Machine-learning estimates, not calculations

Formula & Theory & Remark & Interfacial work of separation [J m-2] \\
\hline
P63/mmc Zr(10-11) on I4/mmm Pt2Si(100) & ML-r2SCAN+rVV10 & - & 4.35 \\
film of MoC(10-10) on SnS(100) & ML-r2SCAN+rVV10 & this method failed a lab check: work of separation & 0.77 \\
film of Nb2Se(001) on WC(10-10) & ML-r2SCAN+rVV10 & - & 1.94 \\
film of MoP(0001) on Cu2GeTe3(010) & ML-r2SCAN+rVV10 & - & 2.69 \\
Fm-3m Ni(100) on P-3m1 TiTe2(0001) & ML-r2SCAN+rVV10 & - & 1.69 \\
film of ZrS3(001) on HfO2(010) (Pbca) & ML-r2SCAN+rVV10 & - & 0.29 \\
film of Ca(001) on HfSiO4(100) (zircon type) & ML-r2SCAN+rVV10 & this method failed a lab check: a work of adhesion's change between two substrates & 1.26 \\
film of hexagonal C(0001) on ZrIr3(111) & ML-r2SCAN+rVV10 & - & 0.74 \\